A fitted model's guesses for real and hypothetical materials:

* (301)-oriented LaMgSi surface (I4/mmm, No. 139): ML-DFT-r2SCAN work function φ 3.29 eV
* sodium in silver at 650 K: ML-DFT-r2SCAN GB segregation free energy -0.25 eV
* V3Pd13 (Amm2), (011) surface: ML-DFT-r2SCAN surface energy σ 1.76 J m⁻²
* (130)-oriented Hf4PC2 surface (Cmcm, No. 63): ML-DFT-r2SCAN work function φ 3.70 eV
* monolayer ZrSe2 on Cu(110): ML-r2SCAN+rVV10 energy per unit area to separate the interface into unrelaxed slabs 1.13 J m⁻²
* Sc3CdIn3CuO11 (Cm, No. 8), Ni_Cu defect, in the growth limit that most favours this defect: ML-r2SCAN with HSE06 band edges (remark: further charges may be stable) defect formation energy with EF halfway between the VBM and CBM 0.41 eV
* tantalum in tungsten at 750 K: ML-DFT-r2SCAN GB segregation free energy -0.20 eV
* (10-11)-oriented KTiO2 surface (R-3m, No. 166): ML-DFT-r2SCAN surface energy σ 0.52 J m⁻²
* Ca3HfTi3NiO12 (P-1, No. 2): ML-r2SCAN+U (remark: without LO-TO splitting) highest-frequency Γ mode without LO–TO splitting 787 1/cm
* Sc3ThN4 (Cmmm, No. 65): ML-r2SCAN+rVV10 incompressibility 200 GPa
* KTaO3–Ca0.5Pb0.5SnO3 heterointerface, coherently strained to (001)-oriented PbSnO3: an ML model of a dielectric-dependent hybrid with spin–orbit coupling (remark: this method failed a lab check) valence band step from the second layer to the first layer -0.56 eV
* ZrS2(0001) (P-3m1) on InScP2(112) (P-4m2) [zincblende (110)], fit 2: ML-r2SCAN+rVV10 with HSE06 band edges valence band step from the substrate to the film -0.86 eV